Estimates, from a fitted model

# ML-estimated fundamental gap [eV]; ML-estimated Young's modulus [gigapascals]
AsHgRbSe3 1.83, 25.2
sodium praseodymium selenide (NaPrSe2) 2.76, 58
lanthanum nickel fluoride (LaNi2F7) 5.45, 96
silver aluminum gallium telluride (AgAl0.9Ga0.1Te2) 2.10, 46.1
PbRb6Sb3Se9 1.42, 22.2
BMg4N5Sr2 2.80, 113
CsCd4In4.94Al0.06Se12 1.77, 35.5
CrPSe4 0.99, 43.7
Cu3Bi6S10I0.96Br0.04 (Pnma, no. 62) 0.75, 49.7
Ba2InO6Sb 3.08, 221
Ce3Ge3Li3Nd4S18 2.07, 75
calcium vanadium tungsten oxide (Ca2V2W2O11) 1.65, 145
Cu2GeSe1.23S1.77 1.37, 75
K4Ga4Ge19 0.86, 64
GeTe0.03O1.97 4.25, 109
Fe(ClO3)3 3.00, 33.5
Cu0.02Mg0.98H2SO5 5.63, 83
lanthanum cerium iodide (La0.98Ce0.02I3) 3.24, 31.0
Zn0.3Ni0.7C2N2 3.89, 37.3
In0.03AsGa0.97 1.36, 109
LaV2BiO8 2.62, 94
Cs1.9K0.1V2H2O7 2.95, 30.1
SrAl2S4 4.96, 62
strontium tin phosphide (SrSnP2) 1.39, 59
lutetium neodymium vanadium sulfide (Lu0.3Nd0.7VS4) 1.52, 57
Ge2MnOSe6Sr2 2.41, 45.6
P2PdS1.2Se4.8 (C2/m) 1.51, 26.0
Ca2S6SbY 1.81, 63
Cs2ZrAg2Te3.9Se0.1 1.83, 27.0
Cs0.75Rb0.25SnI3 1.35, 18.3
strontium scandium copper oxide (SrScCuO3) 3.56, 133
RuSe1.9S0.1 0.91, 238